Rough figures, taken from calculations and perturbed at random

formula; symmetry; case; theory; result
2H-molybdenum disulfide; P63/mmc, no. 194; V_Mo-F_S; approximate hybrid DFT (HSE06); charge-state transition level (-/2-) under the CBM 0.33 eV
corundum (alumina); -; O_i-H_i; approximate hybrid DFT (HSE06); charge-state transition level (+/-) under the CBM 4.89 eV